Learned estimates of DFT results (not first-principles results).

- Rb2Sn4TeS8 in P2, #3: ML-DFT-HSE06 estimated band gap 2.5 eV
- LiAgGa2O4 in P2/m, #10: ML-DFT-HSE06 estimated band gap 2.7 eV
- In5As3P2 in R3m: ML-DFT-HSE06 estimated band gap 0.7 eV
- TlPa3Se8 in C2/c, #15: ML-DFT-HSE06 estimated band gap 1.5 eV
- AuC2N3 in Pnma, #62: ML-DFT-HSE06 estimated band gap 3.6 eV
- Ca2Y6SbSe7 in P63/mmc, #194: ML-QSGW estimated band gap 0.2 eV
- RbPdNbS4 in I4/mcm, #140: ML-DFT-HSE06 estimated band gap 2.3 eV
- C12H10CrO6 in P21, #4: ML-DFT-HSE06 estimated band gap 3.9 eV